Output of a DFT surrogate for possibly hypothetical materials:

compound & space group & case & functional & defect formation energy [eV] \\
\hline
Zr3Ge & P42/n & neutral Ge vacancy, Ge-rich & ML-DFT (r2SCAN) & 4.06 \\
In2Ba3As4 & C2/c, #15 & neutral missing As atom, As-rich & ML-r²SCAN+rVV10 & 2.38 \\
Na4Ta3NbO12 & R3 & neutral Ta vacancy, Ta-rich & ML-DFT (r2SCAN) & 15.49 \\
Cu19Pt6Pd7 & R-3m, #166 & neutral missing Cu atom, Cu-rich & ML-DFT (r2SCAN) & 1.03 \\
Ti5Ge4N3 & R-3m & neutral N vacancy, N-rich & ML-DFT (r2SCAN) & 3.10 \\
Ga2Ru4NbTi & P4/mmm, #123 & neutral missing Nb atom, Nb-rich & ML-DFT (r2SCAN) & 3.96 \\
TiCr2Te4 & Cm, #8 & neutral missing Te atom, Te-rich & ML-DFT (r2SCAN) & 2.51 \\
CoNi2CsO6 & Cmcm, #63 & neutral missing O atom, O-rich & ML-r²SCAN+U & 1.89 \\
BaNdGaO4 & I4mm & neutral O vacancy, O-rich & ML-DFT (r2SCAN) & 5.31 \\
ScCuSe2 & C2/m, #12 & neutral missing Se atom, Se-rich & ML-DFT (r2SCAN) & 3.33 \\
ThNiGe & Pnma & neutral Th vacancy, Th-rich & ML-DFT (r2SCAN) & 3.36 \\
Ga3Zn2Co3 & C2/m, #12 & neutral missing Zn atom, Zn-rich & ML-DFT (r2SCAN) & 0.78 \\
CeMoO4Cl & P21/c & neutral Cl vacancy, Cl-rich & ML-r²SCAN+U & 3.06 \\
ZnAgLaN2 & P-1, #2 & neutral missing Ag atom, Ag-rich & ML-DFT (r2SCAN) & 0.69 \\
Ti3As & Pm-3n, #223 & neutral missing Ti atom, Ti-rich & ML-DFT (r2SCAN) & 1.41 \\
ThBa2GeO6 & Fm-3m, #225 & neutral missing Ge atom, Ge-rich & ML-DFT (r2SCAN) & 10.24 \\
InSc2KS4 & P2/m, #10 & neutral missing K atom, K-rich & ML-DFT (r2SCAN) & 1.81 \\
Al3Ir8Fe3In2 & Pm-3m, #221 & neutral missing Fe atom, Fe-rich & ML-DFT (r2SCAN) & 0.82 \\
Y5Sc11O24 & C2, #5 & neutral missing Sc atom, Sc-rich & ML-DFT (r2SCAN) & 13.62 \\
Ni2TiW & P-6 & neutral Ni vacancy, Ni-rich & ML-DFT (r2SCAN) & 1.90 \\
PtThTe & P4/nmm & neutral Te vacancy, Te-rich & ML-DFT (r2SCAN) & 2.78 \\
C10H14Cl4BeN4 & C2/c, #15 & neutral missing C atom, C-rich & ML-r²SCAN+rVV10 & 0.29 \\
TaAl4N5 & Immm, #71 & neutral missing Al atom, Al-rich & ML-DFT (r2SCAN) & 0.52 \\
ZnBiRbTe3 & Cmcm, #63 & neutral missing Te atom, Te-rich & ML-r²SCAN+rVV10 & 1.79 \\
Mg2PtO4 & Cmc21 & neutral Pt vacancy, Pt-rich & ML-DFT (r2SCAN) & 5.24 \\
ordered MgTe0.0625S0.9375 & I-43m, #217 & neutral missing S atom, S-rich & ML-r²SCAN+rVV10 & 4.81 \\
MnCa15As8I8 & Pc, #7 & neutral missing I atom, I-rich & ML-r²SCAN+rVV10 & 3.89 \\
K3Rb3Te2IrPd3O15 & Pnma, #62 & neutral missing O atom, O-rich & ML-DFT (r2SCAN) & 1.72 \\
BaZrSi3O9 & P-6c2 & neutral O vacancy, O-rich & ML-DFT (r2SCAN) & 5.95 \\
ordered ZnSe0.75S0.25 & R3m, #160 & neutral missing Se atom, Se-rich & ML-DFT (r2SCAN) & 3.74 \\
V5NbMg10O16 & Cm, #8 & neutral missing Mg atom, Mg-rich & ML-r²SCAN+U & 1.69 \\
Mo2Te3 & P21/m & neutral Mo vacancy, Mo-rich & ML-DFT (r2SCAN) & 0.72 \\